Estimated by a model fitted to DFT

{"formula": "TaP(103)/Ca2Ge(001) interface", "xc": "ML-estimated r2SCAN+rVV10", "remark": "this method failed a lab check: work of separation", "work of separation [J/m²]": 1.8}
{"formula": "Th(111)/Ag3Sn(001) interface", "xc": "ML-estimated r2SCAN+rVV10", "work of separation [J/m²]": 2.4}
{"formula": "Pd(111)/WSi2(001)", "xc": "ML-estimated r2SCAN+rVV10", "remark": "this method has passed no lab check, and failed one on pairs that react", "work of separation [J/m²]": 4.8}
{"formula": "LaPt2(111)/Ba5Ta4O15(0001) interface", "xc": "ML-estimated r2SCAN+rVV10", "remark": "this method failed a lab check: work of separation", "work of separation [J/m²]": 2}